According to ML-r2SCAN with hybrid band edges, an a-Si₀.₉Ac₀.₁O₁.₉₅ gate dielectric on monolayer WS₂ (remark: a learned potential made the glass; this method failed a lab check) has a CBO (insulator − the semiconductor) of 2.5 eV.